Estimates, from a fitted model

compound | ML-estimated mean atomic volume [Å^3]
S$_{0.1}$Se$_{0.9}$Br | 32.1
CrCeSi₃ | 16.92
TbCdCl$_6$ | 27.3
H$_2$RuC$_3$Br$_2$O$_4$ | 16.57
CsInV₂Li₂O₈ | 14.36
MnKI$_4$Se$_{12}$ | 31.4
MnH₉P₃O₄Br₁.₉₅Cl₀.₀₅ | 13.63
TmSi₂Ru₃ | 15.18
Ba$_2$LaMn$_2$TaO$_8$ | 14.31
Ga$_{0.45}$In$_{0.55}$P | 22.9
HgH9Ga4OBr2 | 16.48
ReB1.4Ge0.6 | 10.62
CuH$_2$MoO$_5$ | 11.26
Sr$_2$ZnGe$_2$Se$_6$O | 25.7
Nb$_4$Pt$_3$Ti$_{16}$ | 16.81
In2B6H16Se5O2 | 13.48
Te$_2$SN$_2$O$_{10}$ | 14.84
NdSrAl$_4$ | 22.8
MgNa$_{20}$W$_2$N$_2$O$_{14}$ | 14.20
Ni2Ce2Ge3 | 19.08
BTaH$_4$NO$_4$F | 9.74
Sr$_3$Ge$_5$O$_{13}$ | 12.20
KAsSe3 | 29.3
SeH$_8$C$_4$O$_2$F$_4$ | 10.26